Values estimated by a neural network for known or invented materials (not first-principles results):

compound; space group; theory; result
Y₃Ni₃Sn₇Pt₆; No. 62; ML-r²SCAN; volume-normalized absorption cross section of a small nanosphere in water (700–1350 nm) 6.01 μm²/μm³
ZrNi5Ga7; Imm2; ML-r²SCAN; width of the energy range where the principal components of Re ε differ in sign 0.000 eV
Sc₂OS₂; No. 12; ML-r²SCAN; vibrational Helmholtz energy A_vib at 1000 K -268 meV/atom
RbCdAlP₂; No. 10; ML-HSE; estimated smallest direct band-gap energy Eg,dir 1.90 eV